NiV2O10Te2 in No. 2 by ML-r2SCAN+U shifted to the HSE06 gap => birefringence at 589 nm 0.235
C15H14Br2N2O3 in No. 2 by ML-r2SCAN+rVV10 shifted to the HSE06 gap => birefringence at 589 nm 0.45
TlK2SbCl6 in No. 146 by ML-r2SCAN shifted to the HSE06 gap + SOC => birefringence at 589 nm 0.025
CsRb2KO2 (cesium rubidium potassium oxide) in No. 58 by ML-r2SCAN+rVV10 shifted to the HSE06 gap => birefringence at 589 nm 0.046
LaIBr2 in P21/m by ML-r2SCAN+rVV10 shifted to the HSE06 gap => birefringence at 589 nm 0.095
BaMg2F8 in C2/m by ML-r2SCAN shifted to the HSE06 gap => birefringence at 589 nm 0.60
Ba2TiZrN4 in P2/m by ML-r2SCAN shifted to the HSE06 gap => birefringence at 589 nm 0.32
Na2Bi2Ti3O10 (sodium bismuth titanium oxide) in No. 7 by ML-r2SCAN+rVV10 shifted to the HSE06 gap => birefringence at 589 nm 0.064
Rb4U4GeMo2O22 in No. 8 by ML-r2SCAN shifted to the HSE06 gap => birefringence at 589 nm 0.041
calcium monoaluminate (CaAl2O4) in No. 178 by ML-r2SCAN shifted to the HSE06 gap => birefringence at 589 nm 0.0092
SnMgCrP2O8 in No. 14 by ML-r2SCAN+U shifted to the HSE06 gap => birefringence at 589 nm 0.032
FeSmCuRbO6 in No. 7 by ML-r2SCAN+U shifted to the HSE06 gap => birefringence at 589 nm 0.84